Calculated results with some random noise added

approximate HSE06 predicts that Li replacing Al neighboring Ca replacing Al in w-AlN has an association energy (energy cost of separating the pair) for neutral defects of 0.79 eV.
approximate HSE06 predicts that Si replacing Hf neighboring N replacing O in orthorhombic hafnium oxide (HfO$_{2}$) [Pca2$_{1}$] has an association energy (energy cost of separating the pair) for neutral defects of 0.8 eV.
approximate HSE06 gives C on Si's site next to a vacancy of Si in 4H-SiC [P63mc] (remark: C_Si–v_Si(+1) can rearrange into a lower defect; C_Si–v_Si can rearrange into a lower defect; v_Si can rearrange into a lower defect) an association energy (energy cost of separating the pair) for (C$_{Si}$–V$_{Si}$)$^{+}$ formed from C$_{Si}^{0}$ + V$_{Si}^{0}$ + h⁺ of 0.87 eV.
approximate HSE06 predicts that Mn interstitial migration in β-Ga$_{2}$O$_{3}$ (q = +2, unpaired electrons: 5) has a barrier to migration in the [0 1 0] direction of 0.88 eV.
approximate HSE06 predicts that a Ga-site vacancy neighboring Fe replacing Ga in α-GaN has a trap level E$_{t}$ − E$_{v}$ (3-/2-) of 2.59 eV.